{"formula": "Li7O18P3V2Zn3", "sg": "P2_1/m", "xc": "ML-DFT-HSE06", "estimated VBM–CBM gap [eV]": 3.17}
{"formula": "Hf2PtIr4As4 (hafnium platinum iridium arsenide)", "sg": "Pm", "xc": "ML-DFT-HSE06", "estimated VBM–CBM gap [eV]": 0.00}
{"formula": "Pd3Sc2S6 (palladium scandium sulfide)", "sg": "I-43m", "xc": "ML-DFT-HSE06", "estimated VBM–CBM gap [eV]": 1.98}
{"formula": "RaZnCl2F2", "sg": "Cmc21", "xc": "ML-DFT-HSE06", "estimated VBM–CBM gap [eV]": 5.86}
{"formula": "Cu2MnTe4 (copper manganese telluride)", "sg": "Imma", "xc": "ML-DFT-HSE06", "estimated VBM–CBM gap [eV]": 0.00}
{"formula": "C3GdNa3O9", "sg": "Ama2", "xc": "ML-DFT-HSE06", "estimated VBM–CBM gap [eV]": 6.54}
{"formula": "As2Ca2Ce2NbSi", "sg": "Fm-3m", "xc": "ML-DFT-HSE06", "estimated VBM–CBM gap [eV]": 0.00}
{"formula": "Ca2LaTi2O7 (calcium lanthanum titanium oxide)", "sg": "I4/mmm", "xc": "ML-DFT-HSE06", "estimated VBM–CBM gap [eV]": 0.00}
{"formula": "LiTiThTe3", "sg": "Cmcm", "xc": "ML-DFT-HSE06", "estimated VBM–CBM gap [eV]": 0.04}
{"formula": "C17H15N3S2", "sg": "P-1", "xc": "ML-DFT-HSE06", "estimated VBM–CBM gap [eV]": 3.20}
{"formula": "BrSbSrZn", "sg": "P2", "xc": "ML-DFT-HSE06", "estimated VBM–CBM gap [eV]": 0.88}
{"formula": "Ba2UPuO6 (barium uranium plutonium oxide)", "sg": "P-1", "xc": "ML-DFT-HSE06", "estimated VBM–CBM gap [eV]": 2.03}
{"formula": "C16FN2Na13O2", "sg": "P-1", "xc": "ML-DFT-HSE06", "estimated VBM–CBM gap [eV]": 2.87}
{"formula": "NiZrWN4 (nickel zirconium tungsten nitride)", "sg": "P1", "xc": "ML-DFT-HSE06", "estimated VBM–CBM gap [eV]": 1.79}
{"formula": "RhNbO4 (rhodium niobium oxide)", "sg": "I4_1md", "xc": "ML-DD-r²SCANH with spin-orbit coupling", "estimated VBM–CBM gap [eV]": 2.24}
{"formula": "SrAl2Ge2O7(OAg)2·Ag2O", "sg": "Pna2_1", "xc": "ML-DFT-HSE06", "estimated VBM–CBM gap [eV]": 2.42}
{"formula": "CdCoFe4O8 (cadmium cobalt iron oxide)", "sg": "R3m", "xc": "ML-DFT-HSE06", "estimated VBM–CBM gap [eV]": 2.24}
{"formula": "CaNSbSr2", "sg": "P4/mmm", "xc": "ML-DFT-HSE06", "estimated VBM–CBM gap [eV]": 0.63}
{"formula": "InGe7 (indium germanide)", "sg": "Cmcm", "xc": "ML-DFT-HSE06", "estimated VBM–CBM gap [eV]": 0.00}
{"formula": "C10H12CuF2O8S2", "sg": "P2_1/c", "xc": "ML-DFT-HSE06", "estimated VBM–CBM gap [eV]": 3.95}
{"formula": "Zn3In2Se6 (zinc indium selenide)", "sg": "R3", "xc": "ML-HSEsol", "estimated VBM–CBM gap [eV]": 1.83}
{"formula": "Ni8O7 (nickel oxide)", "sg": "P-3m1", "xc": "ML-GW (G₀W₀@r²SCAN)", "estimated VBM–CBM gap [eV]": 1.84}
{"formula": "TlAg3Te2 (thallium silver telluride)", "sg": "C2/m", "xc": "ML-DFT-HSE06", "estimated VBM–CBM gap [eV]": 0.81}
{"formula": "Sc7S (scandium sulfide)", "sg": "Cmcm", "xc": "ML-DFT-HSE06", "estimated VBM–CBM gap [eV]": 0.00}
{"formula": "Cl8Rb2Se6Zn9", "sg": "P3c1", "xc": "ML-DFT-HSE06", "estimated VBM–CBM gap [eV]": 3.10}
{"formula": "C18H10F2O2", "sg": "P-1", "xc": "ML-DFT-HSE06", "estimated VBM–CBM gap [eV]": 3.24}
{"formula": "Cr2Mn3NiO24P6", "sg": "P1", "xc": "ML-DFT-HSE06", "estimated VBM–CBM gap [eV]": 1.88}
{"formula": "Br12InPbRb5SbTl", "sg": "I-4", "xc": "ML-G0W0 with spin-orbit coupling", "estimated VBM–CBM gap [eV]": 3.06}
{"formula": "Br2C16Cl10F4N6O2", "sg": "Cmc2_1", "xc": "ML-DFT-HSE06", "estimated VBM–CBM gap [eV]": 2.39}
{"formula": "KCo(HCO2)3", "sg": "P6322", "xc": "ML-DFT-HSE06", "estimated VBM–CBM gap [eV]": 4.74}
{"formula": "Bi3Mo4P3Se8", "sg": "I4/mmm", "xc": "ML-DFT-HSE06", "estimated VBM–CBM gap [eV]": 0.24}
{"formula": "La3KZn2F9 (lanthanum potassium zinc fluoride)", "sg": "P-3m1", "xc": "ML-DFT-HSE06", "estimated VBM–CBM gap [eV]": 0.00}